Na₂PuSnS₄ (P2/m, No. 10)
functional: ML-r2SCAN
lateral contraction ratio ν: 0.26